Machine-learning estimates, not calculations

CuGaSe2(110) on PbSe(110)
functional: ML-predicted r2SCAN+rVV10
work of separation W_sep: 0.43 J/m^2

Pmmn Cu3Sn(001) on F-43m GaN(100)
functional: ML-predicted r2SCAN+rVV10
remark: this method failed a lab check: work of separation
work of separation W_sep: 2.59 J/m^2

YSb(100) on HfRu(100)
functional: ML-predicted r2SCAN+rVV10
work of separation W_sep: 2.72 J/m^2

Fm-3m Ni(111) on I4/mcm Mo5Si3(110)
functional: ML-predicted r2SCAN+rVV10
work of separation W_sep: 4.31 J/m^2

Zr3AlN(021) on HoN(100)
functional: ML-predicted r2SCAN+rVV10
remark: this method failed a lab check: work of separation
work of separation W_sep: 2.52 J/m^2

CaCd2Sb2(0001) on CaIn2P2(0001)
functional: ML-predicted r2SCAN+rVV10
work of separation W_sep: 1.29 J/m^2

Sc-ended ScB2(0001) (aluminium diboride type) with a Be(0001) overlayer
functional: ML-predicted r2SCAN+rVV10
remark: this method has passed no lab check, and failed one on pairs that react
work of separation W_sep: 3.23 J/m^2

BaNbO3(100) on KAuO2(010)
functional: ML-predicted r2SCAN+rVV10
remark: this method failed a lab check: work of separation
work of separation W_sep: 0.71 J/m^2

CoAl(100) on In4Se3(010)
functional: ML-predicted r2SCAN+rVV10
remark: this method failed a lab check: work of separation
work of separation W_sep: 1.73 J/m^2

P63/mmc Sm(0001) on P63/mmc Al5C3N(0001)
functional: ML-predicted r2SCAN+rVV10
remark: this method failed a lab check: work of separation
work of separation W_sep: 1.66 J/m^2

PtSi(111) (MnP type) with an Ir(111) overlayer
functional: ML-predicted r2SCAN+rVV10
remark: this method has passed no lab check, and failed one on pairs that react
work of separation W_sep: 3.63 J/m^2

Pt2Si3(0001) on Ru5Si3(010)
functional: ML-predicted r2SCAN+rVV10
work of separation W_sep: 3.49 J/m^2